Surrogate-model predictions

ML-r²SCAN+rVV10 gives YPd$_3$(111)/AuBr(001) (remark: this method failed a lab check: work of separation) a work of separation of 0.88 J/m².

ML-r²SCAN+rVV10 gives RuO$_2$(110)/Ca$_3$BN$_3$(110) (remark: this method failed a lab check: work of separation) a work of separation of 2.18 J/m².